Surrogate-model predictions

VSi2(0001) (C40 structure)–Sr(111) interface by surrogate r²SCAN+rVV10 (remark: this method has passed no lab check, and failed one on pairs that react) -> separation work 1.5 J m-2
Pcca BiGaO3(100) on P63mc GaN(10-10) by surrogate r²SCAN+rVV10 -> ideal work of separation (W_sep) 2.2 J m-2
cubic NiMnSb(110)/tetragonal Ti5Se4(100) junction by surrogate r²SCAN+rVV10 -> ideal work of separation (W_sep) 1 J m-2
cubic Laves phase YRh2(100)/cubic SrHg(100) junction by surrogate r²SCAN+rVV10 -> ideal work of separation (W_sep) 2.3 J m-2
tetragonal AlInP2(100) [zincblende (110)]/tetragonal TlInSe2(211) junction by surrogate r²SCAN+rVV10 -> ideal work of separation (W_sep) 0.6 J m-2
Ti-ended Ti5Si3(10−11) (Mn5Si3 structure)–Os(0001) interface by surrogate r²SCAN+rVV10 (remark: this method has passed no lab check, and failed one on pairs that react) -> separation work 4.7 J m-2
orthorhombic YF3(010)/tetragonal Ba2ZnN2(001) junction by surrogate r²SCAN+rVV10 -> ideal work of separation (W_sep) 0.5 J m-2
D8m W5Si3(110)/cubic FeRh(110) junction by surrogate r²SCAN+rVV10 -> ideal work of separation (W_sep) 4.3 J m-2
monoclinic Cu6Sn5(100)/cubic Laves phase MgCu2(110) junction by surrogate r²SCAN+rVV10 -> ideal work of separation (W_sep) 2.5 J m-2
tetragonal Ga2AsP(100) [zincblende (110)]/rhombohedral KLaO2(10-14) junction by surrogate r²SCAN+rVV10 -> ideal work of separation (W_sep) 0.7 J m-2
Fm-3m Au(111) on P63/mmc Re(0001) by surrogate r²SCAN+rVV10 -> ideal work of separation (W_sep) 3.2 J m-2
palmierite-type Ba3V2O8(0001)/cubic NaBr(100) junction by surrogate r²SCAN+rVV10 -> ideal work of separation (W_sep) 0.3 J m-2